Surrogate-model predictions

aluminum nitride, Be–Ni complex (Be_Al–Ni_i) | surrogate DFT-HSE06 | association energy (> 0 is attractive) for Be_Al (q = -1) + Ni_i (q = +2) -> (Be_Al-Ni_i) (q = +1): 2.18 eV
cassiterite (tin dioxide), K–La complex (K_Sn–La_Sn) | estimated DFT-HSE06 | association energy (> 0 is attractive) for K_Sn (q = 0) + La_Sn (q = 0) -> (K_Sn-La_Sn) (q = 0): 1.56 eV
β-Ga2O3 (space group C2/m), interstitial Fe next to interstitial H | surrogate DFT-HSE06 | association energy (> 0 is attractive) for EF = Ev + Eg/2: -0.33 eV
InGaZnO4 (space group P2/m), Cd on Ga's site next to Si on Zn's site, an ordered alloy | estimated DFT-HSE06 | association energy (> 0 is attractive) for neutral pair from neutral constituents: 3.22 eV
indium phosphide, Be–Be complex (Be_In–Be_i) | ML-DFT-HSE06 | association energy (> 0 is attractive) for n-type limit, EF = Ec: 1.14 eV
alpha-Al2O3 (space group R-3c), Cd on Al's site next to Nb on Al's site | estimated DFT-HSE06 (remark: shallow levels aren't counted) | (+/0) thermodynamic transition level above the valence band edge: 4.22 eV
alpha-quartz SiO2 (space group P3221), Mg on Si's site next to Zn on Si's site | ML-predicted DFT-HSE06 (remark: shallow levels aren't counted) | (2-/3-) thermodynamic transition level above the valence band edge: 4.51 eV
HfO2 (space group Pca21), vacancy of O next to interstitial Co | ML-DFT-HSE06 (remark: shallow levels aren't counted) | acceptor ionization energy (0/-): 4.88 eV
silicon, Lu_i diffusion, singly positive | estimated DFT-HSE06 | migration barrier: 1.86 eV
HfZrO4 (space group Pc), P on Zr's site next to a vacancy of Zr, an ordered alloy | ML-DFT-HSE06 (remark: shallow levels aren't counted) | acceptor ionization energy (0/-): 1.65 eV
gallium nitride, Nb–Sn complex (Nb_Ga–Sn_Ga) | surrogate DFT-HSE06 (remark: shallow levels aren't counted) | (3+/2+) thermodynamic transition level above the valence band edge: 1.61 eV
ZrO2 (space group P21/c), Zn migration by the vacancy mechanism, monoclinic, on Zr's site, paired with a vacancy of Zr, charge -6 | ML-estimated DFT-HSE06 | migration barrier: 2.15 eV
4H-silicon carbide, Au–Si complex (Au_C–Si_C) | surrogate DFT-HSE06 | association energy (> 0 is attractive) for Au_C (q = -1) + Si_C (q = 0) -> (Au_C-Si_C) (q = -1): 0.51 eV
cadmium telluride, Li–Sr complex (Li_Cd–Sr_Cd) | estimated DFT-HSE06 | association energy (> 0 is attractive) for EF = Ev + Eg/2: 0.08 eV
boron nitride (space group F-43m, no. 216), C–F complex (C_B–F_N) | surrogate DFT-HSE06 | association energy (> 0 is attractive) for C_B (q = 0) + F_N (q = 0) -> (C_B-F_N) (q = 0): 2.67 eV
molybdenite (molybdenum disulfide) (space group P63/mmc, no. 194), Ga–Ta complex (Ga_S–Ta_Mo) | ML-predicted DFT-HSE06 | association energy (> 0 is attractive) for n-type limit, EF = Ec: -0.75 eV
niobium, F_i diffusion | surrogate DFT-r2SCAN | migration barrier: 0.93 eV
germanium, Hf_i diffusion, net charge 0 | ML-DFT-HSE06 | migration barrier: 1.8 eV
zinc selenide, Fe_i diffusion, singly positive | surrogate DFT-r2SCAN | migration barrier: 0.37 eV
tetragonal tin monoxide, Co_i diffusion, net charge 0 | ML-DFT-r2SCAN | migration barrier: 0.55 eV
magnesium oxide, Fe–Re complex (Fe_Mg–Re_Mg) | surrogate DFT-HSE06 | association energy (> 0 is attractive) for Fe_Mg (q = 0) + Re_Mg (q = +2) -> (Fe_Mg-Re_Mg) (q = +2): 0.34 eV
bixbyite indium oxide, P_i diffusion, triply positive | surrogate DFT-r2SCAN | migration barrier: 1.59 eV
aluminum arsenide, Ga_i diffusion, singly positive | surrogate DFT-r2SCAN | migration barrier: 1.2 eV
HfSiO4 (space group I41/amd), Mo on Si's site next to Zn on Si's site | estimated DFT-HSE06 (remark: shallow levels aren't counted) | (2+/+) thermodynamic transition level above the valence band edge: 0.72 eV